crystal, functional, remark, ρ [g/cm³]
amorphous Si-P-B-Al-O (cation ratio Si:P:B:Al = 76:12:7:5), ML-r2SCAN+rVV10, a learned potential made the glass, 2.23
"amorphous Ta-Ni (16 at.% Ni, balance Ta)", ML-DFT (r2SCAN), a learned potential made the glass, 15.53
amorphous W59Si10Fe24Cu7, ML-DFT (r2SCAN), a learned potential made the glass, 15.05
"amorphous Se-Sb-Te (25 at.% Sb and 14 at.% Te, balance Se)", ML-r2SCAN+rVV10, a learned potential made the glass, 5.17
amorphous Ti84Al12Si4 oxynitride with 9% N, ML-r2SCAN+rVV10, a learned potential made the glass, 3.86
"amorphous LaSiNaON (16.1 at.% La, 15.7 at.% Si, 14.3 at.% Na, 36.1 at.% O and 17.8 at.% N)", ML-r2SCAN+rVV10, a learned potential made the glass, 4.43
amorphous Zr60Ba27Mo13 oxide, ML-r2SCAN+rVV10, a learned potential made the glass, 5.34
amorphous Nb-Al-La-O (cation ratio Nb:Al:La = 86:7:7), ML-r2SCAN+rVV10, a learned potential made the glass, 4.33
amorphous Si16As4Te58S22, ML-r2SCAN+rVV10, a learned potential made the glass, 4.39
amorphous zirconium lanthanum silicon oxide (Zr₀.₆La₀.₂₆Si₀.₁₄O₁.₈₇), ML-r2SCAN+rVV10, a learned potential made the glass, 5.34
amorphous Hf56N44 oxide, ML-r2SCAN+rVV10, a learned potential made the glass, 6.87
amorphous aluminum titanium magnesium oxide (Al₀.₆₃Ti₀.₂₁Mg₀.₁₆O₁.₅₂₅), ML-r2SCAN+rVV10, a learned potential made the glass, 3.30
amorphous IGTO (Ga:Sn:In = 60:25:15), ML-r2SCAN+rVV10, a learned potential made the glass, 5.95
amorphous As34Hf11Se55, ML-r2SCAN+rVV10, a learned potential made the glass, 5.08
amorphous Al42La31Hf27 oxide, ML-r2SCAN+rVV10, a learned potential made the glass, 6.09
amorphous Ta48Zr45Hf7 oxide, ML-r2SCAN+rVV10, a learned potential made the glass, 7.00
amorphous silicon zinc tin tungsten oxide (Si₀.₄₃Zn₀.₂₄Sn₀.₂₁W₀.₁₂O₁.₈₈), ML-r2SCAN+rVV10, a learned potential made the glass, 4.40
amorphous Ti86Si14 oxynitride with 39% N, ML-r2SCAN+rVV10, a learned potential made the glass, 3.93
"amorphous SiAlON (35 at.% Si, 5.2 at.% Al, 23.9 at.% O and 35.9 at.% N)", ML-r2SCAN+rVV10, a learned potential made the glass, 2.87
"amorphous Nb-Se (28 at.% Se, balance Nb)", ML-r2SCAN+rVV10, a learned potential made the glass, 7.54
amorphous Mo54Ni46, ML-DFT (r2SCAN), a learned potential made the glass, 9.82
amorphous Ge41As20La39, ML-r2SCAN+rVV10, a learned potential made the glass, 6.13
amorphous Si89Ti11 oxynitride with 90% N, ML-r2SCAN+rVV10, a learned potential made the glass, 3.10
"amorphous Ni-Ga-Ta (22 at.% Ga and 8 at.% Ta, balance Ni)", ML-DFT (r2SCAN), a learned potential made the glass, 9.85